According to ML-r²SCAN, cubic Cr<sub>3</sub>Fe<sub>2</sub>Co<sub>23</sub> (space group Fm-3m, #225) has a bulk modulus K of 192 GPa.
At the ML-r²SCAN level, hexagonal Mg<sub>4</sub>Pd<sub>2</sub>InHf (space group P-6m2, #187) shows a ħω_p of 4.1 eV.
At the ML model of a learned potential level, amorphous As57Ge16S27 shows a mass density of 3.9 g/cm³.
At the ML-r2SCAN+rVV10 level, the (010) surface of Bi2OSe2 (space group Pc) (from the bulk band edges) shows a valence band maximum below the vacuum level of 5.3 eV.
At the ML-r²SCAN level, Gd/Zn site exchange in cubic GdZn<sub>2</sub> (space group Fd-3m, #227) (charge: 0) shows a total energy change on exchanging the positions of two nearby atoms of 2.1 eV.
At the ML-r²SCAN level, the (30-31) surface of Cu3Ga (space group P63/mmc) shows an E<sub>vac</sub> − E<sub>F</sub> of 4.7 eV.
According to an ML model of a dielectric-dependent hybrid + spin-orbit coupling, β-Al0.5In0.5GaO3/β-Al0.75Ga1.25O3 on β-In0.25Al1.75O3(010) (remark: this method failed a lab check) has a conduction band offset of β-Al<sub>0.75</sub>Ga<sub>1.25</sub>O<sub>3</sub> with respect to β-Al<sub>0.5</sub>In<sub>0.5</sub>GaO<sub>3</sub> of 1.0 eV.
At the ML-r2SCAN+D3 level, glassy Ge<sub>11</sub>Sb<sub>20</sub>Se<sub>65</sub>Si<sub>4</sub> (remark: a learned potential made the glass) shows an energy of formation per atom of -0.2 eV atom⁻¹.
According to ML-r²SCAN, Ni3Cr on amorphous HfO2 with 4.5 O/nm² between them (remark: a learned potential made the glass; this method failed a lab check) has an effective work function of the metal on the dielectric of 4.9 eV.
At the ML-r2SCAN+rVV10 with HSE06 band edges level, the Ru (0001)/ML SnS contact (remark: this method failed a lab check) shows a φ<sub>Bn</sub> of 0.8 eV.
At the ML-r²SCAN level, orthorhombic LiYVO<sub>4</sub> (space group Cmcm, #63) shows a clamped-ion dielectric permittivity ε(∞) of 4.2.
According to ML-r²SCAN, In/Cu site exchange in tetragonal LiLa<sub>2</sub>In<sub>5</sub>Cu (space group I422, #97) (charge: 0) has a total energy change on exchanging the positions of two nearby atoms of 0.4 eV.